{"compound": "amorphous Sb93Al7 oxynitride with 6% N", "method": "ML-r²SCAN", "remark": "a learned potential made the glass", "per-atom formation energy [eV atom⁻¹]": -1.7}
{"compound": "tetragonal ZrFe2Si2", "space_group": "I4/mmm, tetragonal", "system": "(213) surface plane", "method": "ML-r²SCAN", "specific surface energy [J/m²]": 2.0}
{"compound": "Cu16Ga15RuSe24S8", "space_group": "P1", "method": "ML-r²SCAN", "formation energy [eV atom⁻¹]": -0.6}
{"compound": "Al0.8125Ga0.1875P/Al0.875Ga0.125As0.8125P0.1875 on GaAs(110)", "method": "ML-HSE06 with spin–orbit coupling", "remark": "this method failed a lab check", "VBM of Al0.8125Ga0.1875P relative to Al0.875Ga0.125As0.8125P0.1875 [eV]": -0.2}
{"compound": "Cu–Ca–Ga–Si amorphous alloy (47 at.% Cu, 31 at.% Ca, 8 at.% Ga and 14 at.% Si)", "method": "ML-r²SCAN", "remark": "a learned potential made the glass; the modulus is about 15% above a fully relaxed glass's", "modulus of elasticity in tension [GPa]": 51}
{"compound": "BaOs gate on a-Al2O3", "method": "ML-r²SCAN", "remark": "a learned potential made the glass; this method failed a lab check", "EWF [eV]": 3.3}
{"compound": "Tl/AlGaN2(0001) Schottky contact", "method": "ML-r²SCAN with HSE06 band edges", "remark": "this method failed a lab check", "electron Schottky barrier [eV]": 1.2}
{"compound": "Zn", "space_group": "Fm-3m", "system": "dilute S solute", "method": "ML-r²SCAN", "solution energy relative to the elemental solute [eV]": 0.7}